ML-DFT (r2SCAN) gives Mg$_{5}$Pd$_{4}$Cu (P4/mmm, tetragonal) an imaginary part of the dielectric constant at a wavelength of 633 nm of 7.7. ML-DFT (r2SCAN) predicts that La$_{2}$Ni$_{3}$ZnGa$_{4}$ (P$\bar{4}$m2, tetragonal) has an imaginary part of the dielectric constant at a wavelength of 633 nm of 15.2. ML-DFT (r2SCAN) gives AlCoSi$_{3}$Ni$_{3}$ (Cm, monoclinic) an imaginary part of the dielectric constant at a wavelength of 633 nm of 18.3. ML-DFT (r2SCAN) gives Y2Ga2Si (C2/m) an imaginary part of the dielectric constant at a wavelength of 633 nm of 17.6. ML-DFT (r2SCAN) predicts that Ba$_{3}$In$_{2}$Ge$_{2}$ (Immm, orthorhombic) has an imaginary part of the dielectric constant at a wavelength of 633 nm of 14.4. ML-r²SCAN+rVV10 predicts that Hf4CoP4Ru3 (P-43m) has an imaginary part of the dielectric constant at a wavelength of 633 nm of 17.5. ML-DFT (r2SCAN) gives Y4TiIr5 (P4/mmm) an imaginary part of the dielectric constant at a wavelength of 633 nm of 14.1. ML-DFT (r2SCAN) predicts that NiPdSi$_{2}$ (P2$_{1}$/m, monoclinic) has an imaginary part of the dielectric constant at a wavelength of 633 nm of 17.2. ML-DFT (r2SCAN) gives La2NiCu3In4 (P-4m2) an imaginary part of the dielectric constant at a wavelength of 633 nm of 13.1. ML-DFT (r2SCAN) gives Y3PtZn2 (P-3m1) an imaginary part of the dielectric constant at a wavelength of 633 nm of 11.0. ML-DFT (r2SCAN) gives Be4In2NiPt10W (Im-3m) an imaginary part of the dielectric constant at a wavelength of 633 nm of 24.9. ML-DFT (r2SCAN) predicts that FeCo$_{6}$Ge (P$\bar{6}$m2, hexagonal) has an imaginary part of the dielectric constant at a wavelength of 633 nm of 28.1. ML-DFT (r2SCAN) gives CeBa4Co3 (P4/mbm) an imaginary part of the dielectric constant at a wavelength of 633 nm of 17.3. ML-DFT (r2SCAN) predicts that Y3CuZn (Fmmm) has an imaginary part of the dielectric constant at a wavelength of 633 nm of 13.5. ML-DFT (r2SCAN) predicts that Ti$_{5}$NbBa$_{6}$ (Immm, orthorhombic) has an imaginary part of the dielectric constant at a wavelength of 633 nm of 15.7. ML-DFT (r2SCAN) predicts that YSc$_{4}$S$_{4}$ (C2/m, monoclinic) has an imaginary part of the dielectric constant at a wavelength of 633 nm of 9.9. ML-r²SCAN+rVV10 predicts that AgCaIrGa (R3m, rhombohedral) has an imaginary part of the dielectric constant at a wavelength of 633 nm of 13.8. ML-DFT (r2SCAN) predicts that LaY$_{2}$Sc$_{3}$Al$_{3}$Cr$_{3}$ (I4/mmm, tetragonal) has an imaginary part of the dielectric constant at a wavelength of 633 nm of 19.0. ML-DFT (r2SCAN) gives BaLa$_{2}$Mg (P4mm, tetragonal) an imaginary part of the dielectric constant at a wavelength of 633 nm of 16.1. ML-DFT (r2SCAN) predicts that HfNiGeAu (I-4m2) has an imaginary part of the dielectric constant at a wavelength of 633 nm of 23.9. ML-DFT (r2SCAN) gives AgW$_{4}$Ir$_{5}$ (C2/m, monoclinic) an imaginary part of the dielectric constant at a wavelength of 633 nm of 32.7. ML-DFT (r2SCAN) predicts that CaZr$_{2}$Ir (P6$_{3}$/mmc, hexagonal) has an imaginary part of the dielectric constant at a wavelength of 633 nm of 15.4. ML-DFT (r2SCAN) predicts that La$_{3}$O$_{3}$Zn$_{2}$ (P$\bar{6}$m2, hexagonal) has an imaginary part of the dielectric constant at a wavelength of 633 nm of 5.9. ML-DFT (r2SCAN) gives Na2Ge2In (Immm) an imaginary part of the dielectric constant at a wavelength of 633 nm of 14.4.